Estimated by a model fitted to DFT

{"formula": "P63/mmc CuS(0001) on P-3m1 La2O3(0001)", "xc": "ML-r2SCAN+rVV10", "remark": "this method failed a lab check: work of separation", "ideal work of separation [J/m2]": 1}
{"formula": "Cmcm MgTi2O5(110) covered by Fm-3m LaTe(100)", "xc": "ML-r2SCAN+rVV10", "remark": "this method failed a lab check: work of separation", "ideal work of separation [J/m2]": 1}
{"formula": "Fd-3m ZrMo2(111) on I4/mcm CsN3(110)", "xc": "ML-r2SCAN+rVV10", "remark": "this method failed a lab check: work of separation", "ideal work of separation [J/m2]": 0.9}
{"formula": "Pa-3 RuTe2(100) covered by I4/mmm TiAl3(101)", "xc": "ML-r2SCAN+rVV10", "remark": "this method failed a lab check: work of separation", "ideal work of separation [J/m2]": 2.2}
{"formula": "Pnma FeB(210) on Ibam SiS2(010)", "xc": "ML-r2SCAN+rVV10", "remark": "this method failed a lab check: work of separation", "ideal work of separation [J/m2]": 0.5}
{"formula": "Pnnm CrB4(100) covered by Pm-3m CoAl(110)", "xc": "ML-r2SCAN+rVV10", "ideal work of separation [J/m2]": 4.4}
{"formula": "Pm-3m HfRu(100) covered by P6/mmm YCu5(10-10)", "xc": "ML-r2SCAN+rVV10", "ideal work of separation [J/m2]": 4.2}
{"formula": "F-43m Li2AgSb(110) covered by R-3m NaInSe2(10-14)", "xc": "ML-r2SCAN+rVV10", "ideal work of separation [J/m2]": 0.6}
{"formula": "Cmcm CaTi2O4(021) covered by P4/mmm FeNi(101)", "xc": "ML-r2SCAN+rVV10", "ideal work of separation [J/m2]": 3}
{"formula": "P42/nmc HfO2(101) covered by 4H SiC(0001)A", "xc": "ML-r2SCAN+rVV10", "ideal work of separation [J/m2]": 2.3}
{"formula": "Pm-3n Nb3Au(110) on P4/mbm KAlF4(001)", "xc": "ML-r2SCAN+rVV10", "remark": "this method failed a lab check: work of separation", "ideal work of separation [J/m2]": 0.4}
{"formula": "Fm-3m KH(100) covered by I4/mmm Y2BiO2(001)", "xc": "ML-r2SCAN+rVV10", "remark": "this method failed a lab check: work of separation", "ideal work of separation [J/m2]": 0.8}
{"formula": "Fm-3m ThGe(100) on F-43m GaSb(100)", "xc": "ML-r2SCAN+rVV10", "remark": "this method failed a lab check: work of separation", "ideal work of separation [J/m2]": 1.5}
{"formula": "P-6m2 ZrTe(10-11) covered by I4/mcm CoSn2(110)", "xc": "ML-r2SCAN+rVV10", "ideal work of separation [J/m2]": 2}
{"formula": "Cmmm CdUO4(010) covered by I4/mcm W5Si3(100)", "xc": "ML-r2SCAN+rVV10", "remark": "this method failed a lab check: work of separation", "ideal work of separation [J/m2]": 1.8}
{"formula": "P4/mbm KAlF4(001) covered by Fd-3m LaNi2(110)", "xc": "ML-r2SCAN+rVV10", "remark": "this method failed a lab check: work of separation", "ideal work of separation [J/m2]": 0.7}
{"formula": "I-4 Cu2ZnSnS4(001) on P-4m2 InGaP2(001) [zincblende (100)]", "xc": "ML-r2SCAN+rVV10", "ideal work of separation [J/m2]": 1.9}
{"formula": "P-6m2 ZrTe(10-11) covered by Pm-3m YZn(110)", "xc": "ML-r2SCAN+rVV10", "ideal work of separation [J/m2]": 2.1}
{"formula": "Pnma NiSi(001) covered by P63/mmc Nd(0001)", "xc": "ML-r2SCAN+rVV10", "ideal work of separation [J/m2]": 3.2}
{"formula": "Pm-3m CsBr(110) covered by F-43m LiAlSi(100)", "xc": "ML-r2SCAN+rVV10", "ideal work of separation [J/m2]": 0.5}
{"formula": "P42/mnm MgTa2O6(100) covered by P-6m2 MoP(10-10)", "xc": "ML-r2SCAN+rVV10", "remark": "this method failed a lab check: work of separation", "ideal work of separation [J/m2]": 0.6}
{"formula": "P21/c TlAsS2(001) covered by R-3m CuAlO2(01-12)", "xc": "ML-r2SCAN+rVV10", "ideal work of separation [J/m2]": 0.5}
{"formula": "P63/mmc Tc(10-11) on C2/m Ta2Te3(20-1)", "xc": "ML-r2SCAN+rVV10", "ideal work of separation [J/m2]": 1.6}
{"formula": "CuAu(101)–rutile-structured MgF2(101) interface", "xc": "ML-r2SCAN+rVV10", "remark": "this method failed a lab check: a work of adhesion's change between two substrates", "ideal work of separation [J/m2]": 0.5}